Estimates from a network trained on simulations for known or invented materials.

Within ML-HSE06, Hg8Mg3AgTe12 (space group P42/mnm, no. 136) is found to have an estimated band gap of 0.00 eV. Within ML-GW (G₀W₀@HSE06), Sr4Sb2O (space group I4mm) is found to have an estimated band gap of 2.21 eV.